Estimates only: a machine-learned model predicted what each named method would give, and no value below is a calculation or measurement. Some random noise has been added.

Q: What is the estimated HSE06 binding energy (neutral pair relative to its separate neutral parts, positive if bound) for Pd at an interstitial site and Zr on a host lattice site in adjacent positions in the silicon lattice? A: 1.5 eV.
We consider the 1NN complex of Ga occupying one Si site with Ni at a site normally held by Si in SiGe, ordered as zinc blende (the real alloy is random), for which the estimated HSE06 neutral-state binding energy is 0.5 eV.
As for a complex of the Ni_Si substitutional defect and interstitial vanadium at nearest-neighbour separation in hafnon, HfSiO4, the pair binding energy (neutral charge states, negative if unbound) with estimated HSE06 comes out at 8.3 eV.
For a pair of adjacent defects in silicon comprising a single Y atom replacing Si and a substitutional Ge atom, estimated HSE06 gives the neutral binding energy (referenced to the two isolated neutral defects, positive if pairing is favoured) as 0.6 eV.
[estimated HSE06] The pair stabilization energy (energy saved by combining two neutral defects into a neutral complex) for the Ti interstitial with the Ge_Y substitutional defect as its nearest neighbour in Y2O3 (Ia-3) is 3.1 eV.
For a film of Cr(110) on YAlO3(001) (orthorhombic perovskite structure) with F at a dose of 1.3e15 cm^-2 at the interface (remark: this method failed a lab check: a work of adhesion's change between two substrates), the work of separation after relaxation at the estimated r2SCAN+rVV10 level of theory is about 0.9 J/m².
Next is a layer of Al(111) on a substrate of Hf-ended aluminium diboride-type HfB2(0001) with 3.4 F atoms per square nanometre sandwiched between them (remark: this method has passed no lab check, and failed one on pairs that react), where estimated r2SCAN+rVV10 puts the relaxed film-substrate work of separation at about 2.15 J/m².
Question: For the Bi(0001)/tungsten carbide-type TaN(10-10) boundary decorated with H at a dose of 4.0e14 cm^-2 (remark: not checked against measurements), what is the relaxed adhesion energy (work per area to split the interface, minimized over which surface keeps the impurity) in estimated r2SCAN? Answer: 0.1 J/m².
Method: estimated r2SCAN; property: bulk-to-interface transfer energy (dopant energy at the best interface site minus that in the semiconductor); structure: MnSi on SiGe(001) with substitutional B at the interface (remark: an idealized interface); value: -0.8 eV.
System: a pair of adjacent defects in Al2O3 (C2/m) comprising interstitial Nb and a single vanadium interstitial; functional: estimated HSE06; binding energy (energy released when two neutral defects form a neutral pair): about 1.6 eV.
Next is the Li_i defect sitting between the BaGe6 (relaxed from COD 4341768) film and the Si(001) surface (remark: an idealized interface), where estimated r2SCAN puts the interfacial dopant segregation energy at about -1.2 eV.
The pair binding strength (energy by which the neutral pair lies below its separate neutral constituents) obtained with estimated HSE06 for the first-neighbour pair formed by one O atom in place of a host S atom and one P atom in place of a host W atom in WS2 (P63/mmc) is 0.5 eV.
The estimated HSE06 result for the defect-defect binding energy of the N monovacancy in GaN (P63mc) after capturing an extra Zr atom between lattice sites (remark: all defects neutral) is about 1.9 eV.
System: a vacancy whose nearest neighbours include one Se and one Bi in germanium; functional: estimated HSE06; overall cluster binding energy (all species neutral, positive when more stable than the fully separated parts): about 4.07 eV.
Our estimated HSE06 estimate of the pairwise binding energy for O occupying one Te site adjacent to one Cu atom in an interstitial position in zinc-blende CdTe (remark: all defects neutral) is 1.0 eV.
If you need the dopant segregation energy (best interface site relative to the semiconductor interior, negative if the interface is preferred) for an interface between Nb3Ge and Ge(110) containing the Zr_i defect (remark: an idealized interface), estimated r2SCAN gives about -3.2 eV.
Within the estimated HSE06 approximation, the incremental binding energy (separate cluster and interstitial minus the combined complex, all neutral) for one Cu atom in an interstitial position held at a monovacancy with two C substituted in its first shell in Ge takes the value 3.6 eV.
